These calculated values have been blurred a little, so none is exact

Calculations on a boron–vacancy defect pair (B_Si–V_Si) in zincblende SiGe (space group F-43m, no. 216) (ordered alloy structure) with approximate HSE (remark: B_Si–v_Si(-3) can rearrange into a lower defect; B_Si–v_Si can rearrange into a lower defect; B_Si(-1) can rearrange into a lower defect) yield a binding energy for Fermi level at the conduction band minimum (positive if bound) of -0.56 eV. Calculations on a manganese–tin defect pair (Mn_Ga–Sn_Ga) in hexagonal gallium mononitride with approximate HSE yield a binding energy for (Mn_Ga-Sn_Ga)^{•} formed from Mn_Ga^{×} + Sn_Ga^{•} (positive if bound) of 0.59 eV. With approximate HSE, we obtain for a zirconium–oxygen defect pair (Zr_Hf–O_i) in polar orthorhombic hafnium(IV) oxide (space group Pca21, no. 29) (remark: the host may rearrange around Zr_Hf–O_i(+2); the host may rearrange around O_i(+2)) a binding energy for (Zr_Hf-O_i)^{••} formed from Zr_Hf^{×} + O_i^{••} (positive if bound) of 0.12 eV. With approximate HSE, we obtain for an indium–antimony defect pair (In_Sn–Sb_Sn) in cassiterite (tin(IV) oxide) a binding energy for (In_Sn-Sb_Sn)^{×} formed from In_Sn′ + Sb_Sn^{•} (positive if bound) of 0.41 eV. With approximate HSE, we obtain for an aluminum–silicon defect pair (Al_Hf–Si_Hf) in monoclinic hafnium zirconate (HfZrO4) (space group Pc, no. 7) (ordered alloy structure) (remark: some electrons of Al_Hf–Si_Hf(-3) may be the host's own; some electrons of Si_Hf(-2) may be the host's own) a binding energy for Fermi level at the conduction band minimum (positive if bound) of 0.28 eV. Calculations on a carbon–oxygen defect pair (C_i–O_i) in 4H-carborundum with approximate HSE yield a binding energy for (C_i-O_i)^{••} formed from C_i^{••} + O_i^{×} (positive if bound) of 2.7 eV. With approximate HSE, we obtain for an oxygen–oxygen defect pair (O_N–O_N) in 2H-aluminium nitride a binding energy for (O_N-O_N)^{×} formed from O_N′ + O_N^{•} (positive if bound) of 1.06 eV. Calculations on Al on Zr's site next to Sc on Zr's site in monoclinic ZrO2 (space group P21/c) with approximate HSE yield a binding energy for (Al_Zr-Sc_Zr)′′ formed from Al_Zr′ + Sc_Zr′ (positive if bound) of -0.04 eV.